ML-r²SCAN+rVV10 gives triclinic In4RbTe8Se3 (P-1, no. 2) a B0 of 18.3 GPa. ML-r2SCAN predicts that tetragonal Zn2Rh4MgSi (P4/mmm, no. 123) has a B0 of 196 GPa. ML-r²SCAN+rVV10 predicts that C10H18CoN2O8 (P21/c) has a B0 of 22.5 GPa. ML-r2SCAN gives monoclinic Be3LiNaS4 (C2/m, no. 12) a B0 of 56 GPa. ML-r2SCAN gives tetragonal Sn2PdCoTe2 (I4/mmm, no. 139) a B0 of 83 GPa. ML-r²SCAN+rVV10 gives SnBaMo6Se8 (P-1) a B0 of 60 GPa. ML-PBEsol gives triclinic Hf16ZrAt2RhN7 (P1, no. 1) a B0 of 155 GPa. ML-r²SCAN+rVV10 predicts that monoclinic AuPd8Se2 (C2/m, no. 12) has a B0 of 150 GPa.